YRhSe (No. 63), (010) surface
functional: ML-RPBE
adsorption energy of H by RPBE: 0.08 eV

CeY3Bi3Pd4 (No. 1), (010) surface
functional: ML-RPBE
adsorption energy of H by RPBE: -0.25 eV

Hf2Ti3PdRh4 (No. 12), (10-3) surface
functional: ML-RPBE
adsorption energy of H by RPBE: -0.68 eV

Y5Cu2In (No. 140), (312) surface
functional: ML-RPBE
adsorption energy of H by RPBE: -0.96 eV

Cs2LiNbSe4 (No. 70), (013) surface
functional: ML-DFT (r2SCAN)
adsorption energy of O by r2SCAN: 1.37 eV

V5Ge (No. 12), (101) surface
functional: an ML model of the study of adsorption in HSE06+D4 (starting from r2SCAN's structures)
adsorption energy of H by HSE06+D4: -1.28 eV

Zn2SbGaO5 (No. 194), (10-10) surface
functional: an ML model of the study of adsorption in HSE06 (starting from r2SCAN's structures)
adsorption energy of H2O by HSE06: -0.77 eV

RuCr2 (No. 71), (121) surface
functional: ML-RPBE
adsorption energy of H by RPBE: -0.67 eV

TaMoS4 (Pm), (001) surface
functional: ML-RPBE
adsorption energy of H by RPBE: 0.06 eV

SmCo9Rh4 (No. 140), (110) surface
functional: ML-BEEF-vdW, on RPBE's structures
adsorption energy of H by BEEF-vdW: -0.57 eV

LaGaO3 (No. 167), (10-14) surface
functional: an ML model of the study of adsorption in HSE06+D4 (starting from r2SCAN+rVV10's structures)
adsorption energy of CO by HSE06+D4: -0.47 eV

Ba3RhAs3 (No. 216), (110) surface
functional: ML-DFT (r2SCAN)
adsorption energy of H by r2SCAN: -0.43 eV

ZrMnCu4 (F-43m), (100) surface
functional: an ML model of the study of adsorption in HSE06+D4 (starting from r2SCAN's structures)
adsorption energy of F by HSE06+D4: -2.10 eV

ZnSiAs2 (I-42d), (110) surface
functional: an ML model of the study of adsorption in HSE06 (starting from r2SCAN's structures)
adsorption energy of CO by HSE06: -0.36 eV

Y5Se4 (No. 166), (10-110) surface
functional: ML-RPBE
adsorption energy of S by RPBE: -3.39 eV

Y2W2Si2C (No. 12), (201) surface
functional: ML-RPBE
adsorption energy of O by RPBE: -2.05 eV

HfPS (Immm), (001) surface
functional: ML-DFT (r2SCAN)
adsorption energy of H by r2SCAN: 0.63 eV

BaCeN2 (No. 194), (10-10) surface
functional: an ML model of the study of adsorption in HSE06+D4 (starting from r2SCAN+rVV10's structures)
adsorption energy of CO by HSE06+D4: -1.84 eV

Nb3AuZn (P213), (201) surface
functional: ML-DFT (r2SCAN)
adsorption energy of OOH by r2SCAN: 1.82 eV

AuGaS2 (No. 43), (130) surface
functional: ML-DFT (r2SCAN)
adsorption energy of Cl by r2SCAN: -0.32 eV

LaPtSn (P213), (110) surface
functional: ML-RPBE
adsorption energy of O by RPBE: -1.48 eV

Hf5Sn2Te2 (Cmce), (100) surface
functional: ML-RPBE
adsorption energy of Cl by RPBE: -1.90 eV

ScPd3 (No. 194), (0001) surface
functional: ML-RPBE
adsorption energy of S by RPBE: -1.62 eV

MgPt4La (No. 65), (010) surface
functional: an ML model of the study of adsorption in HSE06 (starting from r2SCAN's structures)
adsorption energy of H by HSE06: -0.73 eV

Zn2In2Te5 (P21), (10-2) surface
functional: an ML model of the study of adsorption in HSE06+D4 (starting from r2SCAN+rVV10's structures)
adsorption energy of O by HSE06+D4: 1.81 eV

LiNiAs (P4/nmm), (101) surface
functional: ML-RPBE
adsorption energy of CO by RPBE: -0.81 eV

Zn2N (P-6m2), (20-21) surface
functional: ML-DFT (r2SCAN)
adsorption energy of F by r2SCAN: -1.05 eV

ordered Mg0.5Cd0.5Te (No. 115), (112) surface
functional: an ML model of the study of adsorption in HSE06 (starting from r2SCAN+rVV10's structures)
adsorption energy of CO by HSE06: -0.39 eV

InAs (No. 216), (111) surface
functional: ML-DFT (r2SCAN)
adsorption energy of H by r2SCAN: 0.22 eV

WMo3O12 (P-1), (011) surface
functional: an ML model of the study of adsorption in HSE06 (starting from r2SCAN's structures)
adsorption energy of OH by HSE06: 2.18 eV

Na2HfF6 (No. 15), (021) surface
functional: an ML model of the study of adsorption in HSE06 (starting from r2SCAN+rVV10's structures)
adsorption energy of H by HSE06: 1.98 eV

ZrMn (P-6m2), (10-12) surface
functional: ML-DFT (r2SCAN)
adsorption energy of H by r2SCAN: -1.02 eV